These calculated values have been blurred a little, so none is exact.

We report the approximate r2SCAN+rVV10 work per unit area to separate the interface into two free surfaces for SrSe(100) [Fm-3m] on top of AlSb(100) [F-43m] as 0.15 J/m^2.
Approximate DFT-r2SCAN | manganese incorporated on aluminum, gallium or indium sites at the interface between In0.5Al0.5P and the In0.5Ga0.5P(001) substrate (1.55 x 10^14 cm^-2) | dopant energy at the interface relative to that in bulk In0.5Ga0.5P | 0.00 eV
System: the NiSi2(110) [Fm-3m]/GeTe(100) [Fm-3m] contact (remark: this method failed a lab check: a barrier's change between two metals on one substrate); functional: approximate r2SCAN+rVV10 with HSE06 band edges; Schottky barrier Φ_p: about -0.3 eV.
When the Si0.5Ge0.5/amorphous Ti0.50(Si,Ge)0.50 interface (sample 11) with Sb in place of Si at site 1 of layer 2 (neighboring atoms: 3 Ge and 1 Si) is treated with approximate r2SCAN (VASP, relaxed, spin orbit: False), the change in electron Schottky barrier height is -0.74 eV.
This section concerns C in place of As at the interface of AlAs on GaAs(001) (1.56×10¹⁴ per cm²), whose dopant energy at the interface relative to that in bulk AlAs in approximate DFT-r2SCAN is -0.17 eV.
Approximate HSE06 (Ansatz, unrelaxed) E_seg (bulk → site) for Ga for Ge in plane 4 (site 3, with 1 Ge and 3 Si as neighbours) at a contact of amorphous Ti0.50(Si,Ge)0.50 on Si0.5Ge0.5, sample 4: about -0.3 eV.
For a SnS2/WSe2 heterobilayer (remark: this method failed a lab check: barrier for holes), we find the approximate r2SCAN+rVV10 with HSE06 band edges valence band offset E_v(bottom layer) − E_v(top layer) to be 2.17 eV.
The approximate DFT-r2SCAN functional places the free energy of grain boundary segregation for molybdenum in hexagonal close-packed cobalt at 450 K at about -0.18 eV.
